A fitted model's guesses for known or invented materials (not first-principles results):

[ML-DFT-HSE06] Ge5N4 (space group I-43m): estimated band gap = 1.65 eV
[ML-r²SCAN+rVV10] SnSiS₃ (space group Pnma): electron effective mass = 0.69 m_e